ML-r2SCAN predicts that chromium in iridium at 550 K has a ΔG_seg at grain boundaries of -0.12 eV. ML-r²SCAN+rVV10 predicts that Sn₂SeO (No. 26) has an incompressibility of 27.7 GPa. an ML model of a learned potential predicts that non-crystalline Sc₀.₅Si₀.₃₂Y₀.₁₈O₁.₆₆ has a density of 3.66 g/cm3. ML-HSE06 gives a K₂Cr(SO₄)₂·6H₂O(010) slab (No. 14) (from the bulk band edges) an ionization potential (IP) of 4.81 eV. ML-r²SCAN+rVV10 with HSE06 band edges gives the SrBi₂Ta₂O₉(100)/CaF₂(111) interface a valence band offset of SrBi₂Ta₂O₉ with respect to CaF₂ of 2.20 eV. ML-r²SCAN+rVV10 with HSE06 band edges gives TiN(001) on LaPO4(010) (monazite structure) an electron Schottky barrier of 2.21 eV. ML-r²SCAN+rVV10, without spin-orbit coupling, over all directions predicts that Ca4Zn2Cd3O9 (C2/m) has an electron band mass of 0.31 m_0. ML-r²SCAN+rVV10 predicts that amorphous Zr58Sb34Zn8 oxide (remark: a learned potential made the glass) has a modulus of elasticity in tension of 114 GPa.